Machine-learning estimates, not calculations

{"formula": "Pt(111) on ScN(001) (rock salt structure)", "xc": "estimated r2SCAN+rVV10", "remark": "this method failed its lab check", "work of separation W_sep [J/m2]": 2.18}
{"formula": "P63/m Nb3Te4(10-10) on P-421c Pd4S(100)", "xc": "estimated r2SCAN+rVV10", "work of separation W_sep [J/m2]": 2.2}
{"formula": "I4/mmm TiH2 (101)/F-43m BeTe (110) interface", "xc": "estimated r2SCAN+rVV10", "remark": "this method failed a lab check: work of separation", "work of separation W_sep [J/m2]": 0.54}
{"formula": "P6/mmm SrAg5 (0001)/P4/mmm TiAl (110) interface", "xc": "estimated r2SCAN+rVV10", "work of separation W_sep [J/m2]": 2.48}
{"formula": "Pm-3m VRh3 (100)/Im-3m Cs (110) interface", "xc": "estimated r2SCAN+rVV10", "work of separation W_sep [J/m2]": 1.14}
{"formula": "Pm-3m Ti3AlN(100) on P63/mmc Tb(10-10)", "xc": "estimated r2SCAN+rVV10", "work of separation W_sep [J/m2]": 2.5}
{"formula": "Fm-3m ZrB12(110) on P63mc MgTe(11-20)", "xc": "estimated r2SCAN+rVV10", "remark": "this method failed a lab check: work of separation", "work of separation W_sep [J/m2]": 1.24}
{"formula": "HfC (110) (rock salt structure)/Y (0001) interface", "xc": "estimated r2SCAN+rVV10", "remark": "this method has passed no lab check, and failed one on pairs that react", "work of separation W_sep [J/m2]": 4.22}
{"formula": "Im-3m W(110) on P63mc CdSe(10-10)", "xc": "estimated r2SCAN+rVV10", "remark": "this method failed a lab check: work of separation", "work of separation W_sep [J/m2]": 1.78}
{"formula": "P63/mmc NiAs(10-10) on Fd-3m Ge(111)", "xc": "estimated r2SCAN+rVV10", "remark": "this method failed a lab check: work of separation", "work of separation W_sep [J/m2]": 1.51}
{"formula": "Fm-3m PmPo (100)/Fm-3m LiF (100) interface", "xc": "estimated r2SCAN+rVV10", "remark": "this method failed a lab check: work of separation", "work of separation W_sep [J/m2]": 0.27}
{"formula": "Fm-3m Mg2Ge (111)/Fd-3m Ge (110) interface", "xc": "estimated r2SCAN+rVV10", "work of separation W_sep [J/m2]": 1.02}